Wherever a method is named below, the value is a machine-learned estimate of what it would give, not a calculation or measurement. Some random noise has been added.

For the Au(001)/MnP-type IrSi(011) stack with F impurities at 1.4e15 cm⁻² between the layers (remark: not checked against measurements), the ML-estimated r2SCAN work of separation after relaxation is 0.11 J/m2.
For interstitial vanadium in the first coordination shell of one As atom in place of a host Si atom in Si (Fd-3m) (remark: all defects neutral), the ML-estimated HSE06 binding energy is 0.55 eV.
When one Mg atom in place of a host Si atom at the interface between YZn and Si(110) (remark: an idealized interface) is treated with ML-estimated r2SCAN, the dopant segregation energy (positive if the dopant prefers the semiconductor interior to every interface site) is -3.63 eV.
The ML-estimated r2SCAN result for the segregation energy (best interface site versus semiconductor bulk, negative values favour pile-up) of interstitial Ti at the interface that Si(001) forms with V2B3 (remark: an idealized interface) is about -2.5 eV.
The ML-estimated r2SCAN prediction for the film-substrate work of separation (including relaxation, with the impurity remaining on the surface where it is more stable) of Bi(0001) deposited over 7.4 atoms/nm² of Mn on Ta2Si(101) (CuAl2 structure) (remark: not checked against measurements) is about 1.79 J/m2.
Q: What is the ML-estimated r2SCAN bulk-to-interface segregation energy for Se at a site normally held by Si at the interface that SiGe(001) forms with ScGe (CrB type) (remark: an idealized interface)? A: -1.0 eV.
In the ML-estimated HSE06 description of the 1NN complex of the Cl_As substitutional defect with the S interstitial in GaAs (F-43m), the neutral-pair binding energy is about 2.3 eV.
For a pair of adjacent defects in zinc-blende BAs comprising a single B vacancy and Sc occupying one B site, the binding energy (cost of moving the two defects far apart, all species neutral) at the ML-estimated HSE06 level of theory is about 2.8 eV.
In this work, the neutral-pair binding energy (positive when the pair is more stable than its separate neutral parts) for the nearest-neighbour pair of substitutional O and one Au atom in place of a host Si atom in silicon at the ML-estimated HSE06 level is about 1.3 eV.
